Surrogate-model predictions

At the estimated HSE06 level, the Hf_Sr-K_Ti complex in antiferrodistortive SrTiO3 shows a binding energy (Fermi level at the conduction band's bottom) of 0.44 eV.
At the ML-predicted HSE06 level, a nearest-neighbor pair of silicon replacing an oxygen atom and a lutetium atom occupying a hafnium site in monoclinic HfO2 shows a binding energy, neutral complex from neutral partners of 2.98 eV.
According to estimated HSE06, the Hf_Sn-Sb_Sn pair in rutile SnO2 in P42/mnm has a neutral complex dissociation energy of 0.07 eV.
At the ML-HSE06 level, the 1NN complex of one O atom in place of a host C atom with K on the Si sublattice in 4H-SiC shows a binding energy (positive if they attract) (Fermi level at the conduction band's bottom) of 3.26 eV.
According to estimated HSE06, a Zn atom occupying a Ge site beside an Al atom occupying a Ge site in diamond-cubic Ge in Fd-3m has an equilibrium binding energy at mid-gap of -0.78 eV.
At the ML-predicted HSE06 level, Fe substituting for W in the first coordination shell of Se at an interstitial site in bulk 2H-WSe2 shows a fixed-charge binding energy (q = -2) of 0.19 eV.
According to ML-predicted DFT-HSE06, a defect pair of a substitutional Ga impurity and a vanadium interstitial defect in diamond cubic elemental silicon has a binding energy (positive if they attract) (Fermi level at the conduction band's bottom) of 0.5 eV.
At the ML-predicted HSE06 level, a complex of interstitial Co and Si substituting for In at nearest-neighbour separation in In0.5Ga0.5As, with In and Ga in alternate (001) planes (the real alloy is mostly random) shows a neutral-state association energy of -0.31 eV.
At the ML-estimated HSE06 level, a single Li interstitial next to a single N interstitial in monoclinic ZrO2 shows a binding energy when E_F lies at mid-gap of 0.66 eV.
According to estimated HSE06, N on B's site next to Sn on B's site in h-BN in P63/mmc has a fixed-charge binding energy (q = -2) of 1.18 eV.
According to estimated HSE06, the Y-on-Al substitution and the H_i defect side by side in α-Al2O3 has a complex binding energy with E_F at the conduction band's bottom of 0.45 eV.
At the ML-estimated HSE06 level, an extra, interstitial Na atom beside Si replacing a Sb atom in zinc-blende GaSb in F-43m shows a binding energy when E_F lies at the valence band's top of 0.25 eV.
According to surrogate HSE06, Li occupying one Ga site as a nearest neighbour of a vacant Ga site in β-Ga2O3 has a binding energy (attraction positive) for Li_Ga(-1) + v_Ga(-1) → Li_Ga–v_Ga(-2) of 0.46 eV.
At the estimated HSE06 level, a Li_i interstitial beside Ga in place of one In atom in bixbyite In2O3 in Ia-3 shows a neutral-state association energy of 0.21 eV.
According to surrogate HSE06, a complex of S in place of one Te atom and Sr in place of one Cd atom in zinc-blende CdTe in F-43m has a binding energy, neutral complex from neutral partners of 0.35 eV.
At the ML-estimated HSE06 level, substitutional Ge on the Mg sublattice paired with N on the O site in MgO in Fm-3m shows a charge-neutral pair binding energy of 3.23 eV.
At the ML-estimated HSE06 level, the 1NN complex of interstitial K with Si occupying one O site in anatase TiO2 shows a defect-pair binding energy for Si_O(+4) + K_i(+1) → Si_O–K_i(+5) of -0.21 eV.
At the ML-HSE06 level, a nearest-neighbor pair of N in place of one Ga atom and substitutional Li on the Ga sublattice in wurtzite GaN shows a binding energy (positive if they attract) (Li_Ga(-1) + N_Ga(+1) → Li_Ga–N_Ga(0)) of 2.27 eV.
According to ML-predicted HSE06, the nearest-neighbour pair of the As monovacancy and a single K atom replacing Ga in zinc-blende GaAs has a binding energy of the pair in charge state +1 of 2.38 eV.
According to ML-estimated HSE06, interstitial copper next to a potassium interstitial in fluorite CaF2 has a pair binding energy (Cu_i(+1) + K_i(+1) → Cu_i–K_i(+2)) of -0.23 eV.
According to estimated HSE06, the nearest-neighbour pair of the B_La substitutional defect and Sc on the La sublattice in hexagonal La2O3 in P-3m1 has a binding energy (positive if they attract) (B_La(+2) + Sc_La(+1) → B_La–Sc_La(+3)) of 0.42 eV.
According to ML-HSE06, interstitial Na next to Cu at an interstitial site in α-quartz SiO2 in P3221 has a binding energy when E_F lies at the valence band's top of -1.44 eV.
At the ML-estimated HSE06 level, Sn on the Si sublattice with substitutional As on the Si site as its nearest neighbour in SiGe, ordered as zinc blende (the real alloy is random) shows a stabilization energy of the pair in As_Si(+1) + Sn_Si(0) → As_Si–Sn_Si(+1) of 0.01 eV.
According to ML-predicted HSE06, As on In's site next to Sn on In's site in ZB InP has a binding energy (positive if they attract) (between neutral defects) of 0.14 eV.
According to ML-HSE06, the O_i-O_i pair in zinc-blende ZnS has a fixed-charge binding energy for O_i(0) + O_i(0) → O_i–O_i(0) of 0.66 eV.
According to estimated HSE06, Ga on B's site next to interstitial N in cubic BAs has a binding energy (attraction positive) for Ga_B(0) + N_i(+1) → Ga_B–N_i(+1) of 0.19 eV.
According to surrogate HSE06, an As_N substitution paired with Si replacing a N atom in β-Si3N4 in P63/m has a binding energy (positive if they attract) (As_N(-2) + Si_N(-1) → As_N–Si_N(-3)) of 0.51 eV.
According to ML-predicted HSE06, La on Si's site next to Mn on Si's site in hafnon (HfSiO4) has a binding energy (positive if they attract) (La_Si(-1) + Mn_Si(-1) → La_Si–Mn_Si(-2)) of 0 eV.
According to surrogate HSE06, the As_O-Ga_Ge pair in rutile GeO2 has a binding energy of the complex formed via As_O(-1) + Ga_Ge(-1) → As_O–Ga_Ge(-2) of -0.51 eV.
At the ML-estimated HSE06 level, an Y-on-Mo substitution adjacent to vanadium at an interstitial site in 2H-MoS₂ in P6₃/mmc shows an Eb (neutral defects, > 0 is attractive) of 3.34 eV.
According to estimated HSE06, a boron atom occupying an aluminum site next to a nickel interstitial in wurtzite AlN has a binding energy (positive if they attract) (B_Al(0) + Ni_i(0) → B_Al–Ni_i(0)) of 0.73 eV.
According to ML-estimated HSE06, B on C's site next to interstitial Mn in diamond (C) has a binding energy (positive if they attract) (between neutral defects) of 5.64 eV.